Surrogate-model predictions

[ML-estimated r2SCAN+rVV10] P63/mmc beryllium(0001) deposited on R-3m boron subarsenide (10-11) (remark: this method failed a lab check: work of separation): work of separation = 2.1 J m-2
[ML-estimated r2SCAN+rVV10] Pm-3m ScAl3(100) on Fd-3m TiW(100) [bcc (100)]: work of separation = 3.2 J m-2
[ML-estimated r2SCAN+rVV10] Pm-3m Pd3Sn(111) deposited on Fm-3m thorium monophosphide (100): work of separation = 2.25 J m-2
[ML-estimated r2SCAN+rVV10] I41/amd Sn(100) on Pm-3m ZrIr3(111): work of separation = 2.93 J m-2
[ML-estimated r2SCAN+rVV10] Fm-3m lithium telluride (111) deposited on Cmcm silver copper sulfide (001): work of separation = 0.61 J m-2
[ML-estimated r2SCAN+rVV10] I4/mmm indium(101) deposited on P6/mmm LaCu2(0001): work of separation = 2.05 J m-2
[ML-estimated r2SCAN+rVV10] Fm-3m lead(111) deposited on Fm-3m niobium nitride (100): work of separation = 1.07 J m-2
[ML-estimated r2SCAN+rVV10] P21/m niobium triselenide (001) deposited on I4/mcm tribarium silicate (001) (remark: this method failed a lab check: work of separation): work of separation = 0.64 J m-2
[ML-estimated r2SCAN+rVV10] P42/mnm tantalum dioxide (110) deposited on Pm-3m VTc(111): work of separation = 2.65 J m-2
[ML-estimated r2SCAN+rVV10] Pm-3m TiIr3(100) deposited on P-6m2 niobium nitride (10-10): work of separation = 3.77 J m-2
[ML-estimated r2SCAN+rVV10] R-3m NaRhO2(10-14) deposited on R-3m RbLaS2(0001): work of separation = 0.23 J m-2
[ML-estimated r2SCAN+rVV10] P63/mmc tungsten diboride (0001) deposited on P-3m1 platinum disulfide (0001) (remark: this method failed a lab check: work of separation): work of separation = 2.79 J m-2
[ML-estimated r2SCAN+rVV10] Fm-3m terbium monotelluride (100) deposited on Pm-3m Ca3PN(100) (remark: this method failed a lab check: work of separation): work of separation = 0.97 J m-2
[ML-estimated r2SCAN+rVV10] Pnnm Zr2Se(100) deposited on P63/mmc AuSn(0001): work of separation = 2.13 J m-2
[ML-estimated r2SCAN+rVV10] I4/mmm Sr4P2O(101) deposited on R-3m Ba2PCl(01-12): work of separation = 0.97 J m-2
[ML-estimated r2SCAN+rVV10] Pa-3 MgSe2(100) on Pn-3m Ag2O(100): work of separation = 1.62 J m-2
[ML-estimated r2SCAN+rVV10] Cmcm YGe3(021) deposited on R32 nickel subsulfide (01-12): work of separation = 2.34 J m-2
[ML-estimated r2SCAN+rVV10] thorium dioxide (111) (fluorite type)–rhenium(0001) interface (remark: this method failed a lab check: a work of adhesion's change between two substrates): work of separation = 1.23 J m-2
[ML-estimated r2SCAN+rVV10] I41md tantalum arsenide (103) deposited on Fm-3m aluminum(100): work of separation = 1.7 J m-2
[ML-estimated r2SCAN+rVV10] P63/mmc chromium aluminum carbide (0001) deposited on P63/mmc BaAgSb(10-10) (remark: this method failed a lab check: work of separation): work of separation = 1.61 J m-2
[ML-estimated r2SCAN+rVV10] Pmc21 AlGaN2(110) [wurtzite (10-10)] deposited on R-3m RbHoSe2(10-11): work of separation = 0.72 J m-2
[ML-estimated r2SCAN+rVV10] Pn-3m Cu2O(110) on R-3c InF3(01-12): work of separation = 0.74 J m-2
[ML-estimated r2SCAN+rVV10] Fd-3m Si(100) on Fm-3m BaSe(100): work of separation = 0.71 J m-2
[ML-estimated r2SCAN+rVV10] Ti-terminated titanium aluminum carbide 312 (0001) (312 MAX type)–iron(110) interface (remark: this method has passed no lab check, and failed one on pairs that react): work of separation = 4.66 J m-2
[ML-estimated r2SCAN+rVV10] Fm-3m calcium(111) deposited on P42/mnm iridium oxide (101): work of separation = 4.1 J m-2
[ML-estimated r2SCAN+rVV10] I41/amd scandium vanadate (100) deposited on I41/amd zirconium silicate (100): work of separation = 2.02 J m-2
[ML-estimated r2SCAN+rVV10] Im-3m tungsten(110) deposited on P21/m zirconium trisulfide (001) (remark: this method failed a lab check: work of separation): work of separation = 2.34 J m-2
[ML-estimated r2SCAN+rVV10] I4/mmm ZrH2(101) on R-3m RbLaO2(10-14) (remark: this method failed a lab check: work of separation): work of separation = 0.6 J m-2
[ML-estimated r2SCAN+rVV10] Cmcm FeAl6(001) deposited on Im-3m iron(110): work of separation = 4.05 J m-2
[ML-estimated r2SCAN+rVV10] Cmcm niobium monoboride (010) deposited on P4/mcc tantalum tetratelluride (110): work of separation = 2.43 J m-2
[ML-estimated r2SCAN+rVV10] F-43m ScNiSb(110) on F-43m LiAlSi(110): work of separation = 2.3 J m-2
[ML-estimated r2SCAN+rVV10] Fd-3m YNi2(111) deposited on I4/mmm tungsten disilicide (101): work of separation = 3.73 J m-2